Machine-learning estimates for possibly hypothetical materials (not calculations).

At the ML-r2SCAN with HSE06 band edges level, TiCu on AlGaN2(0001) (remark: this method failed a lab check) shows an electron barrier height of 1.2 eV.
According to ML-r2SCAN with HSE06 band edges, SrVO3 on 3C-SiC(001) (remark: this method failed a lab check) has an electron barrier height of 0.4 eV.
At the ML-r2SCAN with HSE06 band edges level, a PtZn/GaN(10-10) Schottky junction (remark: this method failed a lab check) shows an electron barrier height of 1.4 eV.
According to ML-r2SCAN with HSE06 band edges, NbTe2 on β-Ga2O3(-201) (remark: this method failed a lab check) has an electron barrier height of 0.4 eV.
At the ML-r2SCAN with HSE06 band edges level, Ni on ZnTe(001) (remark: this method failed a lab check) shows an electron barrier height of 1.4 eV.
According to ML-r2SCAN with HSE06 band edges, a LaH<sub>2</sub>/AlN(10-10) Schottky junction (remark: this method failed a lab check) has an electron barrier height of 2.3 eV.
According to ML-r2SCAN with HSE06 band edges, NiSb2 on O-terminated diamond(001) (remark: this method failed a lab check) has an electron barrier height of 3.0 eV.
At the ML-r2SCAN with HSE06 band edges level, a RhSi/β-Ga<sub>2</sub>O<sub>3</sub>(001) Schottky junction (remark: this method failed a lab check) shows an electron barrier height of 0.5 eV.
At the ML-r2SCAN with HSE06 band edges level, a TiPdGe/Ge(111) Schottky junction (remark: this method failed a lab check) shows an electron barrier height of 0.6 eV.
According to ML-r2SCAN with HSE06 band edges, a TiPt<sub>8</sub>/CdZnTe<sub>2</sub>(110) Schottky junction (remark: this method failed a lab check) has an electron barrier height of 0.6 eV.
According to ML-r2SCAN with HSE06 band edges, HfCo2 on GaN(000-1) (remark: this method failed a lab check) has an electron barrier height of 1.0 eV.
At the ML-r2SCAN with HSE06 band edges level, a Ti<sub>5</sub>Sn<sub>3</sub>/Ga<sub>2</sub>AsSb(001) Schottky junction (remark: this method failed a lab check) shows an electron barrier height of 0.1 eV.